Estimates, from a fitted model

# ML-estimated energy gap [eV]; ML-estimated bulk modulus [GPa]; ML-estimated formation enthalpy [eV per atom]; ML-estimated Debye temperature [K]
Tb2GeSeO4, 3.0, 117, -2.93, 353
MnCe6Pb4S14 [P2_1/c, monoclinic], 1.5, 59, -1.73, 236
NaGa2AgSe4, 2.0, 41.1, -0.75, 188
Cs0.8Li0.2YTe3O8, 3.6, 38.0, -1.86, 247
CsBiSeS, 1.1, 25.3, -0.80, 153
Eu3Bi4O9, 1.7, 61, -2.17, 244
Tm3Ag3Sb2S11, 1.7, 56, -1.03, 222
Te0.3BiO0.7Br, 1.3, 36.8, -0.96, 147
Al0.796In0.204As0.04Sb0.96, 1.4, 54, -0.24, 270
Mg3Tl4Ag6Ge3O18, 1.9, 105, -1.29, 269
BaF7HfTl, 6.1, 37.2, -3.63, 212
Cs15P4S16Cl3, 3.6, 15.6, -1.38, 142
NaAuSi2, 0.9, 62, -0.15, 282
Rb2CaTe3O11, 2.9, 83, -1.67, 363
CaAgP3O9, 5.2, 62, -2.45, 406
FeSb(SeO3)3, 2.7, 43.7, -1.16, 314